Machine-learning estimates (not calculations).

We ran ML-DFT (r2SCAN) on Ca₈Zn₉Ga₃Cu₄ (space group P1, #1) and found that its reflectance (λ = 650 nm) is 67.1 %. When Hf₂CrGaIr₂Al₂ (space group P4̄m2, #115) is calculated with ML-DFT (r2SCAN), the reflectance (λ = 650 nm) is 48.8 %. When LiCu₆NiGe₆Au₁₇ (space group P4mm, #99) is calculated with ML-DFT (r2SCAN), the reflectance (λ = 650 nm) is 71.4 %. We ran ML-DFT (r2SCAN) on NbAu₁₂Ga₃ (space group P4/mmm, #123) and found that its reflectance (λ = 650 nm) is 66.7 %. We ran ML-DFT (r2SCAN) on Y₄SiBi₃ (space group Cmmm, #65) and found that its reflectance (λ = 650 nm) is 37.5 %. When LaScCTe (space group P6̄m2, #187) is calculated with ML-DFT (r2SCAN), the reflectance (λ = 650 nm) is 36.7 %. When ScPdSn6 (space group P4/mmm) is calculated with ML-DFT (r2SCAN), the reflectance (λ = 650 nm) is 74.6 %. We ran ML-DFT (r2SCAN) on Y8P3Te4S (space group R-3m) and found that its reflectance (λ = 650 nm) is 29.9 %. We ran ML-DFT (r2SCAN) on Lu₄Si₈IrAu₃ (space group I4mm, #107) and found that its reflectance (λ = 650 nm) is 54.6 %. When La₃Pd₂Sn₄ (space group C2/m, #12) is calculated with ML-DFT (r2SCAN), the reflectance (λ = 650 nm) is 47.0 %. When ScPd₇Ge₂ (space group I4/mmm, #139) is calculated with ML-DFT (r2SCAN), the reflectance (λ = 650 nm) is 56.5 %. We ran ML-r2SCAN+rVV10 on TaNbS₄ (space group C2/m, #12) and found that its reflectance (λ = 650 nm) is 42.8 %. When BaCu₂Sc₅ (space group Immm, #71) is calculated with ML-DFT (r2SCAN), the reflectance (λ = 650 nm) is 54.8 %. We ran ML-DFT (r2SCAN) on Sr₄AgZr₃O₁₂ (space group Im3̄m, #229) and found that its reflectance (λ = 650 nm) is 10.3 %. When Ti3Co2Ga3 (space group P4/mmm) is calculated with ML-DFT (r2SCAN), the reflectance (λ = 650 nm) is 55.4 %. When Sb6PSe3S2 (space group C2/m) is calculated with ML-DFT (r2SCAN), the reflectance (λ = 650 nm) is 56.2 %. We ran ML-DFT (r2SCAN) on Ba2ZnSbO6 (space group R-3) and found that its reflectance (λ = 650 nm) is 6.9 %. When Ti₂Al₃Fe₇Co₈ (space group R3m, #160) is calculated with ML-DFT (r2SCAN), the reflectance (λ = 650 nm) is 57.5 %. When Sc3Au4Zn2Ga2 (space group P-3m1) is calculated with ML-DFT (r2SCAN), the reflectance (λ = 650 nm) is 55.7 %. When Pd₂CuAu₆ (space group C2/m, #12) is calculated with ML-DFT (r2SCAN), the reflectance (λ = 650 nm) is 62.8 %. When Ni₃RhPt₂ (space group P2/m, #10) is calculated with ML-DFT (r2SCAN), the reflectance (λ = 650 nm) is 72.4 %. We ran ML-DFT (r2SCAN) on Ba₂Au₇Ga (space group P4̄m2, #115) and found that its reflectance (λ = 650 nm) is 61.0 %. We ran ML-DFT (r2SCAN) on Sc₁₄Pd₁₁Rh₂ (space group Pnnm, #58) and found that its reflectance (λ = 650 nm) is 58.7 %. When LaV₅ (space group R32, #155) is calculated with ML-DFT (r2SCAN), the reflectance (λ = 650 nm) is 60.2 %. When SrCu₂In₆ (space group Immm, #71) is calculated with ML-DFT (r2SCAN), the reflectance (λ = 650 nm) is 69.7 %. When Sc₄BiSe₃ (space group I4/mmm, #139) is calculated with ML-r2SCAN+rVV10, the reflectance (λ = 650 nm) is 26.3 %. We ran ML-r2SCAN+rVV10 on KPd₂In₃ (space group P6/mmm, #191) and found that its reflectance (λ = 650 nm) is 68.8 %. When Pd₄In₂Ga (space group Immm, #71) is calculated with ML-DFT (r2SCAN), the reflectance (λ = 650 nm) is 62.3 %. We ran ML-DFT (r2SCAN) on Rh₆In₅Cu (space group Cmmm, #65) and found that its reflectance (λ = 650 nm) is 53.5 %. We ran ML-DFT (r2SCAN) on BaLaZr2Cu2 (space group P-3m1) and found that its reflectance (λ = 650 nm) is 56.8 %. We ran ML-DFT (r2SCAN) on Sr₃Ca₂₇ThRh₈ (space group P6̄m2, #187) and found that its reflectance (λ = 650 nm) is 59.5 %. When TmFe₆Al₆ (space group Immm, #71) is calculated with ML-DFT (r2SCAN), the reflectance (λ = 650 nm) is 55.8 %.